Estimates, from a fitted model

Each compound, then its ML-estimated transverse sound velocity [km/s]
orthorhombic PrMoC4 (Pbam) 3.6
Ba5B2N5 2.0
Ba2AgAsSe4 1.9
SiO0.0102C1.0068B0.015 7.5
BiNiSeTe 1.6
Cu2Ga0.02Ge0.98Se3 2.1
Zr0.92Ti0.08 2.4
cubic Mg3Ga2Si3O12 (Ia-3d) 4.5
Mg2Si0.49Sn0.5Bi0.004Sb0.006 3.6
CeMn2CoSn 2.4
Ti0.9Y0.1O1.9 4.2
Ba2BeAs2 2.2
Zn2SnGeP4 3.3
Ga5GeSe6 2.1
Nb3B2Pb 3.5
Ge0.96O0.04C1.017P0.015 5.1
SmLiO2 3.0
SrMg(SiO3)2 4.2
FeSnTe3 1.6
BaNi1.93Co0.07As2 2.1
AlWFe 3.1
Cu2.96Ag0.04SbSe4 2.0
TaPPt 2.3
cubic Mg2Sb0.01Sn0.06Si0.79Ge0.14 (Fm-3m) 4.4